Estimated by a model fitted to DFT

Calculations on substitutional K on the Ge site adjacent to interstitial C in diamond-cubic Ge (Fd-3m) with ML-predicted HSE06 yield a complex binding energy with E_F at the conduction band's bottom of 1.05 eV.
Calculations on substitutional Pd on the Si sublattice next to a Zr_Si substitution in 4H-SiC with ML-estimated HSE06 yield a pair binding energy (Pd_Si(-2) + Zr_Si(0) → Pd_Si–Zr_Si(-2)) of 0.17 eV.